Estimated by a model fitted to DFT

baddeleyite-type HfO$_{2}$, $\mathrm{P_{Hf}}$–$\mathrm{Ta_{Hf}}$ by ML-hybrid DFT (HSE06) (remark: shallow levels aren't counted) → (2−/3−) thermodynamic transition level above the valence band edge 5.12 eV